These calculated values have been blurred a little, so none is exact

polar orthorhombic HfO2, nearest-neighbor pair of an oxygen interstitial and a H_i interstitial
functional: approximate HSE06
(+2/+1) level measured from the valence band maximum: 0.68 eV

wurtzite GaN (P63mc), C_N-V_N pair
functional: approximate HSE06
E_C − ε(+2/0): 2.06 eV

4H-SiC, nearest-neighbour pair of a single Ti atom replacing Si and a vacancy left by a missing Si atom
functional: approximate HSE06
remark: Ti_Si–v_Si can rearrange into a lower defect
transition level below conduction band (-2/-3): 0.53 eV